{"compound": "Cu1 In1 Tm1 Zn1", "space_group": "F4̄3m", "method": "ML-r²SCAN", "K_0 [GPa]": 91}
{"compound": "amorphous Fe₆₆B₂₆C₈", "method": "ML-r²SCAN", "remark": "a learned potential made the glass; the modulus is about 15% above a fully relaxed glass's", "E [GPa]": 207}
{"compound": "Pm3̄n Mo₃Si(100) on a Fm3̄m VN(100) substrate", "method": "ML-r2SCAN+rVV10", "remark": "this method failed a lab check", "interfacial work of separation [J m-2]": 2.8}
{"compound": "Ba2 Cu2 Pt1", "space_group": "C2/m", "method": "ML-r²SCAN", "ΔH_f [eV atom⁻¹]": -0.3}
{"compound": "P4/nmm BiOF(001)/R3̄m CdCN₂(011̄2) heterointerface", "method": "ML-r2SCAN+rVV10 with HSE06 band edges", "valence-band edge of BiOF above that of CdCN₂ [eV]": -2.1}
{"compound": "Hf2 Rb2 Se5", "space_group": "Cmce", "method": "ML-r2SCAN+rVV10", "K_0 [GPa]": 32}
{"compound": "Bi3 In2 La1", "space_group": "Cmmm", "method": "ML-r2SCAN+rVV10", "ΔH_f [eV atom⁻¹]": -0.4}
{"compound": "Lu1 O6 Sr2 Ta1", "space_group": "P3̄m1", "method": "ML-PBE0", "ε_s": 35}
{"compound": "Au1 Mn2 Pd6", "space_group": "Fmmm", "method": "ML-r²SCAN", "ΔH_f [eV atom⁻¹]": -0.3}
{"compound": "Ca1 Na1 P1", "space_group": "P4/nmm", "method": "ML-r²SCAN", "remark": "without LO-TO splitting", "highest optical phonon frequency at Γ [cm^-1]": 295}
{"compound": "Ba(110)/rock salt-type VC(110) interface", "method": "ML-r2SCAN+rVV10", "remark": "this method failed a lab check", "interfacial work of separation [J m-2]": 2.5}
{"compound": "Co6 Ga1 Sn1", "space_group": "P4/mmm", "system": "(114) facet", "method": "ML-r²SCAN", "surface energy per unit area [J m-2]": 1.7}
{"compound": "amorphous Bi₂O₃-Ta₂O₅-HfO₂-ZnO (30.5 mol% HfO₂, 16.8 mol% ZnO and 16 mol% Ta₂O₅, balance Bi₂O₃)", "method": "ML-r²SCAN", "remark": "a learned potential made the glass", "static dielectric constant ε_0": 24}
{"compound": "AlAs₁₋ₓSbₓ (x = 0.3125)/In₀.₁₂₅Al₀.₁₈₇₅Ga₀.₆₈₇₅As (substrate: GaAs(001))", "method": "ML-HSE06+SOC", "remark": "this method failed a lab check", "conduction-band edge of In₀.₁₂₅Al₀.₁₈₇₅Ga₀.₆₈₇₅As above that of AlAs₀.₆₈₇₅Sb₀.₃₁₂₅ [eV]": 0.0}
{"compound": "S2 Sc2 Te1", "space_group": "I4₁md", "method": "ML-r2SCAN+rVV10", "orientation-averaged linear expansion coefficient α(300 K) [ppm/K]": 10}
{"compound": "amorphous Mg63Ta26Si11 oxide", "method": "ML-r²SCAN", "remark": "a learned potential made the glass", "energy of formation [eV atom⁻¹]": -2.9}